Surrogate-model predictions

Within surrogate r2SCAN+rVV10, I-4 Cu2ZnGeTe4(001) with a Fd-3m YIr2(100) overlayer (remark: this method failed a lab check: work of separation) is found to have a W_sep of 2.4 J/m2.
I4/mmm Sr4As2O(101) with a P4/nmm TaMoN(001) overlayer was studied in surrogate r2SCAN+rVV10 (remark: this method failed a lab check: work of separation), where its W_sep equals 0.9 J/m2.
P-62m TaN(10-10) with a Fm-3m HoTe(100) overlayer was studied in surrogate r2SCAN+rVV10, where its W_sep equals 2.5 J/m2.
Within surrogate r2SCAN+rVV10, Pm-3m BaMoO3(111) with an I4/mcm Mo5Ge3(101) overlayer is found to have a W_sep of 3.2 J/m2.
Pm-3m Cu3Au(110) on Fd-3m Ge(100) was studied in surrogate r2SCAN+rVV10 (remark: this method failed a lab check: work of separation), where its W_sep equals 2.2 J/m2.
Pm-3n Mo3Si(100) on Pna21 MgGeN2(100) was studied in surrogate r2SCAN+rVV10 (remark: this method failed a lab check: work of separation), where its W_sep equals 2.4 J/m2.
P-3m1 Ti2O(0001) on I-42m Cu2ZnSiTe4(103) was studied in surrogate r2SCAN+rVV10 (remark: this method failed a lab check: work of separation), where its W_sep equals 2.9 J/m2.
Within surrogate r2SCAN+rVV10, P63/mmc WSe2(0001) on F-43m BAs(110) is found to have a W_sep of 0.3 J/m2.
Fd-3m HfW2(110) with a Fm-3m TiN(100) overlayer was studied in surrogate r2SCAN+rVV10, where its W_sep equals 3.2 J/m2.
Within surrogate r2SCAN+rVV10, the Sr(001)/Pd-terminated PdCoO2(0001) interface (remark: this method has passed no lab check, and failed one on pairs that react) is found to have a W_sep of 2.7 J/m2.
Within surrogate r2SCAN+rVV10, P6_3/mcm Ta5N6(0001) with a Pm-3m SrMg(111) overlayer is found to have a W_sep of 2.2 J/m2.
the Ag(001)/CaF2(110) interface was studied in surrogate r2SCAN+rVV10 (remark: this method failed a lab check: a work of adhesion's change between two substrates), where its W_sep equals 0.5 J/m2.
Within surrogate r2SCAN+rVV10, Fd-3m YRh2(111) with a P-3m1 ZrTe2(0001) overlayer is found to have a W_sep of 1.7 J/m2.
Within surrogate r2SCAN+rVV10, P6/mmm La10Si8O3(10-10) with a Fm-3m Pd(100) overlayer is found to have a W_sep of 3.9 J/m2.
Within surrogate r2SCAN+rVV10, I4/mmm Ba2HfS4(001) with a Fm-3m LiI(100) overlayer is found to have a W_sep of 0.4 J/m2.
Cmcm CaAg(001) with a Pm-3m TiIr3(110) overlayer was studied in surrogate r2SCAN+rVV10, where its W_sep equals 3.3 J/m2.